Surrogate-model predictions

According to ML-r2SCAN+rVV10, Pm-3m NbRh3(100) on Cmcm HfGe2(001) has an interfacial work of separation of 4.17 J/m2.

At the ML-r2SCAN+rVV10 level, monoclinic Ba3P14(010) with a cubic ZrN(100) overlayer (remark: this method failed a lab check: work of separation) shows an interfacial work of separation of 0.87 J/m2.

At the ML-r2SCAN+rVV10 level, Fm-3m ScAs(100) on R-3m Ba3V2O8(01-12) (remark: this method failed a lab check: work of separation) shows an interfacial work of separation of 0.85 J/m2.

At the ML-r2SCAN+rVV10 level, rhombohedral PtTe(0001) with a hexagonal Ti(10-11) overlayer shows an interfacial work of separation of 2.48 J/m2.

According to ML-r2SCAN+rVV10, zinc-blende AlSb(110) with a rhombohedral KHoS2(10-14) overlayer has an interfacial work of separation of 0.57 J/m2.

According to ML-r2SCAN+rVV10, monoclinic Sb2AsS2(20-1) with an orthorhombic CoB(110) overlayer (remark: this method failed a lab check: work of separation) has an interfacial work of separation of 1.5 J/m2.

According to ML-r2SCAN+rVV10, cubic CaSe(100) with a cubic Ge(110) overlayer has an interfacial work of separation of 0.49 J/m2.

According to ML-r2SCAN+rVV10, tetragonal SnO2(100) with a cubic Co2MnSi(111) overlayer (remark: this method failed a lab check: work of separation) has an interfacial work of separation of 2.29 J/m2.

At the ML-r2SCAN+rVV10 level, the Fe(110)/FeSi-structured CoSi(110) interface (remark: this method has passed no lab check, and failed one on pairs that react) shows an interfacial work of separation of 3.6 J/m2.

According to ML-r2SCAN+rVV10, cubic Ir(100) with a tetragonal MnIr(112) overlayer has an interfacial work of separation of 5.09 J/m2.

According to ML-r2SCAN+rVV10, tetragonal BaSrTi2O6(110) [perovskite (100)] with a cubic BaNbO3(100) overlayer (remark: this method failed a lab check: work of separation) has an interfacial work of separation of 3.01 J/m2.

At the ML-r2SCAN+rVV10 level, Pm-3m LaMg(110) on Im-3m Ta(100) shows an interfacial work of separation of 2.79 J/m2.